Predictions of a model fitted to DFT for real and hypothetical materials (not calculations)

According to ML-r2SCAN+U, TiFeAsO6 in P-31c has a valence-band hole effective mass of 2.60 m₀.
According to ML-r2SCAN+rVV10, InAgCaS3 in P21/m has a valence-band hole effective mass of 1.07 m₀.
At the ML-DFT-r2SCAN level, HfPdF6 in Fm-3m shows a valence-band hole effective mass of 11.8 m₀.
According to ML-DFT-r2SCAN, K4CaGe3N6 in Im-3m has a valence-band hole effective mass of 1.97 m₀.
At the ML-r2SCAN+rVV10 level, C12H22Co5O14 in I-42m shows a valence-band hole effective mass of 20.9 m₀.
At the ML-r2SCAN+rVV10 level, C12H16AgBF4P4O2 in P-4 shows a valence-band hole effective mass of 7.0 m₀.
According to ML-r2SCAN+rVV10, BaSbTe2F in P-1 has a valence-band hole effective mass of 1.11 m₀.
According to ML-r2SCAN+rVV10, Te10H14B2Cl4N2O4Pd in P-1 has a valence-band hole effective mass of 1.98 m₀.
At the ML-DFT-r2SCAN level, Be3As2 (beryllium arsenide) in R-3c shows a valence-band hole effective mass of 0.283 m₀.
At the ML-DFT-r2SCAN level, InLiBaRbGeCl9 in P-1 shows a valence-band hole effective mass of 4.3 m₀.
According to ML-r2SCAN+rVV10, CuHWSO7 in Cmcm has a valence-band hole effective mass of 4.0 m₀.
At the ML-r2SCAN+U+rVV10 level, IrFeCrI8 in P-1 shows a valence-band hole effective mass of 2.32 m₀.
According to ML-r2SCAN+rVV10, Rb2NaNpS4 in P2/m has a valence-band hole effective mass of 3.8 m₀.
At the ML-DFT-r2SCAN level, InLi3P2 in Ibam shows a valence-band hole effective mass of 0.57 m₀.
At the ML-r2SCAN+rVV10 level, RbK2As in P21/m shows a valence-band hole effective mass of 3.19 m₀.
According to ML-r2SCAN+U, PaKNaCl6 in P-31c has a valence-band hole effective mass of 48 m₀.